Estimated by a model fitted to DFT

1. InP in F-43m, Ni interstitial [0], zinc-blende: ML-predicted r2SCAN hopping barrier for long-range diffusion 0.74 eV
2. rutile TiO2, interstitially diffusing Zr carrying total charge +2: surrogate HSE06 long-range migration barrier 1.71 eV
3. ZnSe in F-43m, As migration by the vacancy mechanism, zinc-blende, on Se's site, paired with a vacancy of Se, charge -1: ML-predicted r2SCAN migration enthalpy 2.36 eV
4. zinc-blende ZnTe, 0 state of Mn(i): surrogate r2SCAN migration barrier 0.45 eV